Estimated by a model fitted to DFT

Formula	Symmetry	Case	Theory	Result
TiN	Fm-3m	In_N + V_N complex, rock-salt	estimated r2SCAN	hopping barrier for long-range diffusion 3.78 eV
diamond	-	Lu on the C site paired with a C vacancy, q = +1	surrogate r2SCAN	kinetic barrier to long-range diffusion 9.95 eV